Machine-learning estimates, not calculations

ML-estimated r²SCAN+rVV10 run on CaCN2 (01-12)/ZnAl2Se4 (100) interface finished: interface separation energy = 0.2 J m⁻²
ML-estimated r²SCAN+rVV10 run on Cmcm YSi(010) on Pm-3m MgPd(110) finished: interface separation energy = 2.1 J m⁻²
ML-estimated r²SCAN+rVV10 run on Ag2SO4 (111)/Si (110) interface finished: interface separation energy = 1.6 J m⁻²
ML-estimated r²SCAN+rVV10 run on Ni2In3 (01-11)/Ta5B6 (010) interface finished: interface separation energy = 3.1 J m⁻²
ML-estimated r²SCAN+rVV10 run on VP (10-10)/CdSnAs2 (100) interface (remark: this method failed a lab check: work of separation) finished: interface separation energy = 1.2 J m⁻²
ML-estimated r²SCAN+rVV10 run on IrO2 (101)/Ni3Sn4 (100) interface finished: interface separation energy = 2.4 J m⁻²
ML-estimated r²SCAN+rVV10 run on Te2SO7 (010)/RbAu (110) interface finished: interface separation energy = 0.4 J m⁻²
ML-estimated r²SCAN+rVV10 run on MoB2 (10-14)/Al (111) interface finished: interface separation energy = 2.6 J m⁻²
ML-estimated r²SCAN+rVV10 run on PtCoO2 (01-12)/LuRh2 (111) interface finished: interface separation energy = 3.3 J m⁻²
ML-estimated r²SCAN+rVV10 run on Pm-3m TbHg(100) on Ibam V6Si5(010) finished: interface separation energy = 3.4 J m⁻²
ML-estimated r²SCAN+rVV10 run on NbB2 (0001)/Cr3C2 (001) interface finished: interface separation energy = 5.2 J m⁻²
ML-estimated r²SCAN+rVV10 run on PtSi (101)/VTc (110) interface finished: interface separation energy = 3.9 J m⁻²
ML-estimated r²SCAN+rVV10 run on V2C (110)/SnS (100) interface (remark: this method failed a lab check: work of separation) finished: interface separation energy = 2.8 J m⁻²
ML-estimated r²SCAN+rVV10 run on Zn (0001) bonded to Re-terminated rhenium diboride-structured ReB2 (0001) (remark: this method has passed no lab check, and failed one on pairs that react) finished: work of interfacial separation per unit area = 3.1 J m⁻²
ML-estimated r²SCAN+rVV10 run on Zn (10-10)/TbHg (111) interface finished: interface separation energy = 2 J m⁻²
ML-estimated r²SCAN+rVV10 run on I41/amd YSi2(101) on Im-3m Mo(110) finished: interface separation energy = 3.7 J m⁻²